ML-r2SCAN gives Cr4YZr in F-43m a sunlight absorbed by an opaque piece of 44 %. ML-r2SCAN with HSE06 band edges predicts that a fluorine-on-oxygen substitution in O6ScY3 in R-3 (remark: further charges may be stable) has a transition level below conduction band (+1/0) of 0.9 eV. ML-r2SCAN gives Al8O14Si in Cm (300 K) a lattice thermal conductivity of 19 W/(m K). ML-r2SCAN+U predicts that La2MoFeS6 in R-3 has a widest phonon gap of 12 cm-1. ML-r2SCAN predicts that CaO6SbSrY in P2_1/c has an elastic constant (C13) of 88 GPa. ML-r2SCAN predicts that Ag4Nb3Pt2 in C2/m has a resistivity times mean free path along worst axis of 30 ×10⁻¹⁶ Ω m². ML-r2SCAN+U gives Er2Mo2O7 in I4_1/a a Debye temperature of the mean phonon frequency of 648 K. ML-r2SCAN predicts that Ca3Mg4Sn4 in Cmcm has a reflectance (550 nm) of 58 %.